Estimates for ideal, clean interfaces

1. Pa-3 PdAs2(110) on Pnma SrGd2O4(001): ML-predicted r2SCAN+rVV10 (remark: this method failed a lab check: work of separation) interface separation energy 0.81 J/m^2
2. Pbam Ru5Si3(010) on P4/nmm LaOF(001): ML-predicted r2SCAN+rVV10 (remark: this method failed a lab check: work of separation) interface separation energy 1.21 J/m^2
3. film of hexagonal LaGa<sub>2</sub>(0001) on hexagonal LaZn<sub>5</sub>(0001): ML-predicted r2SCAN+rVV10 interface separation energy 2.4 J/m^2
4. film of tetragonal Sn(100) on tetragonal CuInTe<sub>2</sub>(103): ML-predicted r2SCAN+rVV10 (remark: this method failed a lab check: work of separation) interface separation energy 0.71 J/m^2